Surrogate-model predictions (not simulated directly):

Calculations on the junction between Ca0.5Sr0.5SnO3 and CaZrO3 on CaZr0.5Ge0.5O3(001) with an ML model of a dielectric-dependent hybrid+SOC (remark: this method failed a lab check) yield a valence band offset E_v(Sr0.5Ca0.5SnO3) − E_v(CaZrO3) of -0.43 eV.
Calculations on a nitrogen-on-tellurium substitution in Cd3BeTe4 (cadmium beryllium telluride) in P-43m, No. 215 with ML-r2SCAN+rVV10 with HSE06 band edges (remark: further charges may be stable) yield an ε(-1/0) − E_v of 0.10 eV.
Calculations on non-crystalline Si0.667B0.2N0.133:H (10 at.% H, 2.044 g/cm3) with ML-r2SCAN+rVV10 (remark: a learned potential made the glass) yield an energy of formation of 0.05 eV/atom.
With ML-r2SCAN+rVV10, we obtain for non-crystalline tantalum titanium oxide (Ti/(Ta+Ti) = 0.19) (remark: a learned potential made the glass) a density ρ of 6.99 g/cm^3.
Calculations on CaO5TeZn in C2/c, No. 15 with ML-DFT (r2SCAN) yield a static dielectric constant ε_0 of 12.4.
With ML-HSE06+SOC, we obtain for AlAs0.9375P0.0625/In0.5Al0.5As0.375P0.625 on GaAs(001) (remark: this method failed a lab check) a conduction band offset E_c(In0.5Al0.5As0.375P0.625) − E_c(AlAs0.9375P0.0625) of 0.12 eV.
With ML-r2SCAN+U, we obtain for Tl3Cu2V2O8 (thallium copper vanadium oxide) in I-42m, No. 121 a bulk modulus B of 42.6 GPa.
With ML-r2SCAN+rVV10 with HSE06 band edges, we obtain for a nitrogen-on-selenium substitution in InSbSe3 in R3m, No. 160 (under the most favorable growth conditions for the defect) (remark: further charges may be stable) a formation energy ΔE_f with the Fermi level at the center of the bandgap of 2.52 eV.
With ML-r2SCAN with HSE06's shift, we obtain for amorphous Ag29Ge71 (remark: a learned potential made the glass; this method failed a lab check) an estimated Tauc optical gap of 0.43 eV.
With ML-hybrid DFT (HSE06), we obtain for interstitial O in InAl3O6 in P42/mcm (remark: further charges may be stable) an ε(0/+1) − E_v of 0.98 eV.
With ML-HSE06+SOC, we obtain for In0.375Ga0.625P/Zn0.75Cd0.25S on In0.175Ga0.825As(001) (remark: this method failed a lab check) a valence band offset E_v(In0.375Ga0.625P) − E_v(Zn0.75Cd0.25S) of 0.89 eV.
Calculations on Si and K on each other's sites in K3Si in P63/mmc (charge: 0) with ML-DFT (r2SCAN) yield a formation energy of a close antisite pair of 1.87 eV.
With ML-r2SCAN+U and HSE06, we obtain for Co5Li6O28P8 in Cm, No. 8 a high-frequency dielectric constant of 2.73.
Calculations on Au alloyed with Ir (T = 600 K) with ML-DFT (r2SCAN) yield a ΔG_seg (bulk → GB) of -0.06 eV.
With ML-r2SCAN+rVV10 with HSE06 band edges, we obtain for bcc Ta (110) deposited on cubic RbF (100), fit 2 (remark: this method failed a lab check) a Schottky barrier height for electrons of 0.87 eV.
Calculations on the junction between AgTaO3 and KTaO3 on Ba0.5Pb0.5Zr0.5Sn0.5O3(001) with an ML model of a dielectric-dependent hybrid+SOC (remark: this method failed a lab check) yield a conduction band offset E_c(KTaO3) − E_c(AgTaO3) of -0.12 eV.
With ML-r2SCAN+U, we obtain for a (010) slab of La6Zn5Pt3O20 (lanthanum zinc platinum oxide) in Fdd2, No. 43 (from the bulk band edges) a VBM depth below vacuum of 5.33 eV.
Calculations on In4Ga4SnO13 (indium gallium tin oxide) in P-3, No. 147 (temperature: 300 K) with ML-DFT (r2SCAN) yield a lattice thermal conductivity κ_l in the absence of isotopic disorder of 4.3 W/m·K.
With ML-DFT (r2SCAN), we obtain for a (11-22) slab of KWSi3 (potassium tungsten silicide) in P63/mmc, No. 194 a surface energy γ of 0.70 J/m^2.
With ML-r2SCAN+rVV10, we obtain for C22H22Ag2N8O6S2 in P-1 a hole effective mass of 9.0 m0.
With ML-DFT (r2SCAN), we obtain for a (001) slab of ScYO4 (scandium yttrium oxide) in P21/c, No. 14 a surface energy γ of 1.06 J/m^2.
Calculations on a film of rhombohedral PrAlO3 (10-11) on cubic Si (110), fit 2 with ML-r2SCAN+rVV10 (remark: this method failed a lab check) yield a work of separation W_sep of 1.79 J/m^2.
With an ML model of the study of a defect (r2SCAN+rVV10, against HSE06's band edges), we obtain for a beryllium interstitial in arsenic telluride (As2Te3) in R-3m, No. 166 (remark: further charges may be stable) a formation energy of the defect with the Fermi level at mid-gap, under growth conditions that favour it of 1.29 eV.
With ML-HSE06+SOC, we obtain for the junction between Mg0.1875Cd0.8125Se and InAs on InAs(110) (remark: this method failed a lab check) a valence band offset E_v(Cd0.8125Mg0.1875Se) − E_v(InAs) of -0.99 eV.